Machine-learning estimates, not calculations

Q: What does ML-r2SCAN+rVV10 give for P4/nmm Ta2Se(001)/Fm-3m PbS(100) (remark: this method failed a lab check: work of separation)?
A: The work of separation per unit area is 0.4 J m⁻².

Task: estimate the ML-r2SCAN+rVV10 result for I41/amd YSi2(001) on Pm-3m LaPb3(110).
Answer: work of separation per unit area 1.5 J m⁻²

Q: What does ML-r2SCAN+rVV10 give for Im-3m Ta(100)/I41/amd Sn(110)?
A: The work of separation per unit area is 3.22 J m⁻².

Q: What does ML-r2SCAN+rVV10 give for Fd-3m ScNi2(110)/Pm-3n Mo3Si(110)?
A: The work of separation per unit area is 5.77 J m⁻².

Task: estimate the ML-r2SCAN+rVV10 result for I4/mcm Ta5Si3(110)/P-31m SrSb2O6(10-11) (remark: this method failed a lab check: work of separation).
Answer: work of separation per unit area 3.18 J m⁻²

Q: What does ML-r2SCAN+rVV10 give for Pm-3m FeRh(110)/Pm-3m Ni3Ge(110)?
A: The work of separation per unit area is 4.55 J m⁻².

Q: What does ML-r2SCAN+rVV10 give for I41/amd YSi2(001)/Pm-3m TlCl(100) (remark: this method failed a lab check: work of separation)?
A: The work of separation per unit area is 0.42 J m⁻².

Q: What does ML-r2SCAN+rVV10 give for Pmn21 Te2SO7(110)/P42/mnm ZnF2(101)?
A: The work of separation per unit area is 0.74 J m⁻².

Q: What does ML-r2SCAN+rVV10 give for Pnma TlAgTe(100)/R-3 MgPdF6(01-12)?
A: The work of separation per unit area is 0.81 J m⁻².

Q: What does ML-r2SCAN+rVV10 give for C2/m TaSb2(001)/P21/m Ta2Se3(10-1)?
A: The work of separation per unit area is 1.16 J m⁻².

Q: What does ML-r2SCAN+rVV10 give for C2/c Pd5B2(100) on Fm-3m InTe(110)?
A: The work of separation per unit area is 2.02 J m⁻².

Q: What does ML-r2SCAN+rVV10 give for P4/mmm BaNb4O6(001)/I-4 Ni3P(110)?
A: The work of separation per unit area is 1.62 J m⁻².

Task: estimate the ML-r2SCAN+rVV10 result for Pm-3m PdCu3(110)/Pnma ScAlO3(001) (remark: this method failed a lab check: work of separation).
Answer: work of separation per unit area 1.57 J m⁻²

Q: What does ML-r2SCAN+rVV10 give for P63/mmc Ta2AlC(0001)/Cmcm VB(010)?
A: The work of separation per unit area is 6.22 J m⁻².

Q: What does ML-r2SCAN+rVV10 give for Pm-3n Cr3Si(100)/P4/nmm AgLaOS(001) (remark: this method failed a lab check: work of separation)?
A: The work of separation per unit area is 2.42 J m⁻².

Task: estimate the ML-r2SCAN+rVV10 result for Fm-3m NdSe(100) on Fm-3m LaS(100).
Answer: work of separation per unit area 1.54 J m⁻²

Q: What does ML-r2SCAN+rVV10 give for P42/n Nb3Si(110)/Fm-3m Cu(110)?
A: The work of separation per unit area is 3.95 J m⁻².

Task: estimate the ML-r2SCAN+rVV10 result for P42/mnm MoO2(101)/Pmmn TaNi3(100).
Answer: work of separation per unit area 3.11 J m⁻²

Task: estimate the ML-r2SCAN+rVV10 result for P6/mmm SrAg5(0001)/Cmc21 Sr2Nb2O7(010) (remark: this method failed a lab check: work of separation).
Answer: work of separation per unit area 0.83 J m⁻²

Q: What does ML-r2SCAN+rVV10 give for P63/mmc AlTi4N3(0001)/R-3c Ga2O3(01-12) (remark: this method failed a lab check: work of separation)?
A: The work of separation per unit area is 4.12 J m⁻².

Task: estimate the ML-r2SCAN+rVV10 result for Pm-3m PrHg(100)/Fm-3m GeTe(100) (remark: this method failed a lab check: work of separation).
Answer: work of separation per unit area 2.27 J m⁻²

Task: estimate the ML-r2SCAN+rVV10 result for Fm-3m YP(100)/P63/mmc Ti2AlN(0001).
Answer: work of separation per unit area 2.65 J m⁻²

Task: estimate the ML-r2SCAN+rVV10 result for P6422 TaSi2(0001)/Fm-3m Ni(100).
Answer: work of separation per unit area 5.3 J m⁻²

Q: What does ML-r2SCAN+rVV10 give for P21/c Pd7Se2(10-1) on P4/nmm ZrSiSe(001)?
A: The work of separation per unit area is 1.11 J m⁻².

Task: estimate the ML-r2SCAN+rVV10 result for I41/amd Sn(100)/Fd-3m Ge(100) (remark: this method failed a lab check: work of separation).
Answer: work of separation per unit area 1.24 J m⁻²

Task: estimate the ML-r2SCAN+rVV10 result for P63/mmc Mg(0001)/Imm2 Cu2SnTe3(121).
Answer: work of separation per unit area 1.07 J m⁻²

Task: estimate the ML-r2SCAN+rVV10 result for NiAl(110) deposited on TiO2(100) (rutile type) (remark: this method failed a lab check: a work of adhesion's change between two substrates).
Answer: interface separation energy 0.75 J m⁻²

Q: What does ML-r2SCAN+rVV10 give for Fm-3m ScAs(100) on R-3m Ca2PI(10-14) (remark: this method failed a lab check: work of separation)?
A: The work of separation per unit area is 0.58 J m⁻².

Q: What does ML-r2SCAN+rVV10 give for Pm-3m TiIr3(110)/I-42d CuInS2(110) (remark: this method failed a lab check: work of separation)?
A: The work of separation per unit area is 2.85 J m⁻².

Q: What does ML-r2SCAN+rVV10 give for Fddd RuAl2(001) on Pnma BaCu2S2(001)?
A: The work of separation per unit area is 2.24 J m⁻².

Q: What does ML-r2SCAN+rVV10 give for P-3m1 PdTe2(0001)/R-3 Mo3Te4(01-12)?
A: The work of separation per unit area is 0.38 J m⁻².

Q: What does ML-r2SCAN+rVV10 give for P-31m CaSb2O6(10-12)/Fd-3m La2Hf2O7(110)?
A: The work of separation per unit area is 1.17 J m⁻².